A fitted model's guesses for real and hypothetical materials (not simulated directly)

[ML-DFT-HSE06] a-Si–La–O (30.8 at.% Si, 3 at.% La and 66.2 at.% O) (remark: a learned potential made the glass): predicted gap with tail states = 6.06 eV
[ML-DFT-HSE06] Fe1 Ir1 O8 Ta2 [Cmm2]: predicted band gap = 1.30 eV
[ML-DFT-HSE06] K1 O3 S2 [Cc], N(O) (remark: further charges may be stable): transition level above valence band (0/-1) = 2.20 eV
[ML-DFT-r2SCAN] Bi1 Hf3 Ir7 N17 [P1]: shear modulus = 131 GPa